crystal, space group, theory, modulus of elasticity in shear [GPa]
cubic Sc2PdSn, Fm-3m, ML-r²SCAN, 27.2